crystal	space group	system	theory	remark	result
Hf5Sn3/ZnTe(001) Schottky contact	-	-	ML-r²SCAN with HSE06 band edges	this method failed a lab check	ΦBn 1.15 eV
R-3m LiCoO2(10-14) on Fm-3m Li2S(111)	-	-	ML-r²SCAN+rVV10	this method failed a lab check	ideal work of separation 0.74 J/m2
a-Nb0.87Ta0.13O0.3N1.466	-	-	ML-r²SCAN+rVV10	a learned potential made the glass	elastic modulus 144 GPa
a-(SiO2)0.6(GeO2)0.25(ZnO)0.15	-	-	ML-r²SCAN	a learned potential made the glass	total dielectric constant (electronic + ionic) 5.14
LaGaOTe2	Pca2_1, orthorhombic	-	ML-r²SCAN	-	static dielectric constant κ 16.4
Al11O15N	P1, triclinic	S_N center	ML-HSE06	further charges may be stable	(+/0) CTL above the VBM 5.19 eV
HfBi(BO3)2	R-3	-	ML-r²SCAN	-	valence-band hole effective mass 3.12 mₑ
amorphous Si84Ta8Sc8 oxide	-	-	ML-r²SCAN	a learned potential made the glass	estimated energy gap including band tails 4.41 eV
Ca2Hf2N3	R-3m	(10-14) surface	ML-r²SCAN	-	workfunction 2.57 eV
Pr2NiPdO6	P2_1/c, monoclinic	-	ML-HSE06	4f levels left out	estimated electronic band gap 2.76 eV
a-Al0.9Mg0.1O0.866N0.389	-	-	ML-r²SCAN with HSE06's shift	a learned potential made the glass; this method failed a lab check	estimated Tauc gap energy ET 4.35 eV
(120) YSbO4 surface	P2/c, monoclinic	-	ML-r²SCAN	-	ionisation energy 6.99 eV